Estimated by a model fitted to DFT

| Compound | Symmetry | Case | Method | Remark | Result |
|---|---|---|---|---|---|
| α-Al2O3 | R-3c | empty Al lattice site with a vacancy left by a missing Al atom as its nearest neighbour | ML-predicted HSE06 | - | binding energy for v_Al(-1) + v_Al(0) → v_Al–v_Al(-1) 1.37 eV |
| α-quartz SiO2 | P3221 | complex of F in place of one O atom and substitutional Fe on the Si sublattice | ML-HSE06 | shallow levels aren't counted | transition level above valence band (+1/0) 0.8 eV |
| bulk 2H-WS2 | - | substitutional Cd on the W sublattice paired with N in place of one S atom | ML-HSE06 | shallow levels aren't counted | (-2/-3) level measured from the valence band maximum 1.31 eV |
| monoclinic HfO2 | - | nearest-neighbor pair of a Cu interstitial and interstitial Be | estimated HSE06 | - | fixed-charge binding energy for Be_i(0) + Cu_i(+1) → Be_i–Cu_i(+1) 0.6 eV |
| rutile SnO2 | - | Ca on Sn's site next to Sr on Sn's site | ML-HSE06 | - | binding energy (positive if they attract) (Ca_Sn(0) + Sr_Sn(+1) → Ca_Sn–Sr_Sn(+1)) 1.82 eV |
| 4H-SiC | - | nearest-neighbor pair of substitutional Mg on the Si sublattice and As substituting for Si | estimated HSE06 | shallow levels aren't counted | transition level above valence band (+1/0) 0.31 eV |
| zinc-blende ZnTe | - | Be_Zn-Zr_Zn pair | ML-predicted HSE06 | shallow levels aren't counted | thermodynamic +2/0 level above the valence band 1.27 eV |
| AlAs | - | Mo_Al-V_Al pair in the -2 charge state, zinc-blende | estimated HSE06 | - | rate-limiting migration barrier 2.22 eV |
| 2H-MoS2 | - | Ca_Mo-Te_S pair | surrogate HSE06 | - | E_B (neutral) 0.65 eV |
| diamond cubic Si | - | nearest-neighbour configuration of a single Zn atom replacing Si and one Fe atom in an interstitial position | ML-HSE06 | shallow levels aren't counted | 0/-1 thermodynamic level (from VBM) 0.63 eV |
| zinc-blende CdTe | F-43m | substitutional bromine on the tellurium sublattice next to manganese replacing a cadmium atom | estimated HSE06 | shallow levels aren't counted | energy of the +1/0 transition above the valence band top 0.86 eV |
| zinc-blende SiGe | F-43m | substitutional Au on the Si site as a nearest neighbour of Sb on the Ge sublattice, an ordered alloy | ML-predicted HSE06 | shallow levels aren't counted | -1/-2 ionization level above the VBM 1.08 eV |